| crystal | symmetry | case | theory | remark | result |
|---|---|---|---|---|---|
| V2AgF12 (2L) | - | - | ML-r²SCAN+rVV10 | this method failed a lab check | work of adhesion 0.259 J/m^2 |
| Sr2Pt3O8 | P21/c, No. 14 | - | ML-DFT-r2SCAN | - | static dielectric constant 10.0 |
| amorphous Sr0.86Pb0.14OxNy (N/(N+O) = 0.48) | - | - | ML-r²SCAN+rVV10 | a learned potential made the glass | Young's modulus of elasticity 41.9 GPa |
| CsCuF3 | P4/mbm, No. 127 | - | ML-r²SCAN and HSE06 | - | high-frequency relative permittivity 2.53 |
| Fdd2 Y3Ge5 (010) on top of Fd-3m La2Hf2O7 (110) | - | - | ML-r²SCAN+rVV10 with HSE06 band edges | this method failed a lab check | n-type Schottky barrier 1.87 eV |
| NaTlWF6 | P-31c | - | ML-r²SCAN+U | - | mh* 7.9 m0 |
| Ti5MnRu6 | Immm, No. 71 | - | ML-DFT-r2SCAN | - | G-modulus 114 GPa |
| SrMgPd2Ga4 | R-3m, No. 166 | - | ML-DFT-r2SCAN | - | G-modulus 29.6 GPa |
| Bi6ZnO7(PO4)2 | C2, No. 5 | nitrogen atom occupying an oxygen lattice site (NO) | ML-DFT-HSE06 | further charges may be stable | acceptor ionization energy (0/-) 1.34 eV |
| amorphous SiO2/HfO2 gate stack with 75% Nd–25% Y oxide dipole layer | - | - | ML-DFT-r2SCAN | a learned potential made the glass; this method failed a lab check; the HfO2 is largely crystalline | ΔVth -0.545 V |
| CsBS2O8 | P4/ncc, No. 130 | T = 300 K | ML-DFT-r2SCAN | - | lattice thermal conductivity without isotope scattering 1.69 W/m·K |
| amorphous As19In28Se53 | - | - | ML-r²SCAN+rVV10 | a learned potential made the glass | E_form -0.39 eV atom⁻¹ |
| K2MgTe2 | Ibam | (001) surface | ML-DFT-r2SCAN | - | γ_surf 0.19 J/m^2 |
| Fe2Ni3(001) surface | I4/mmm, No. 139 | - | ML-DFT-r2SCAN | - | work function 4.50 eV |
| Ta2Mo3O14(210) surface | Pm, No. 6 | - | ML-DFT-r2SCAN | - | γ_surf 0.67 J/m^2 |
| Hg2PuF8 | I-4, No. 82 | - | ML-r²SCAN+U | - | mh* 11.4 m0 |